According to ML-HSE, YBiAl2O6 (space group Pmn21, No. 31) has a predicted energy band gap of 4.5 eV. According to ML-HSE, Ag2MoI4O14 (space group C2/c, No. 15) has a predicted energy band gap of 3.4 eV. According to ML-HSE, VPO2F6 (space group P-1) has a predicted energy band gap of 4.6 eV. At the ML-HSE level, K3Al(OH)6 (space group R-3c, No. 167) shows a predicted energy band gap of 5.9 eV. According to ML-HSE, Mg3TeS2 (space group Cmcm, No. 63) has a predicted energy band gap of 2.9 eV. According to ML-HSE, Li2ZnGeSe4 (space group I-4) has a predicted energy band gap of 2.8 eV. According to ML-HSE, Rb3ScBi2 (space group Ibam, No. 72) has a predicted energy band gap of 0.9 eV. At the ML-HSE level, Sr3Y3Sc2Ta3Pb3O21 (space group P-1, No. 2) shows a predicted energy band gap of 4.2 eV. According to ML-HSE, SrZr(PO4)2 (space group C2/m, No. 12) has a predicted energy band gap of 5.9 eV. According to ML-DD-r²SCANH with spin-orbit coupling, BaCaGd4O8 (space group Pmna, No. 53) has a predicted energy band gap of 5.7 eV. According to ML-HSE, HgBeSe2 (space group R3m) has a predicted energy band gap of 1.3 eV. At the ML-HSEsol level, NaBaBrCl4 (space group Pnma, No. 62) shows a predicted energy band gap of 3.6 eV.